SrMo2Pd6Pt2 (Fdd2) | ML-r2SCAN | estimated band gap Eg: 0.00 eV
AgScSe2 (I-42d), neutral Sc vacancy, Sc-rich | ML-r2SCAN | ΔEf: 6.63 eV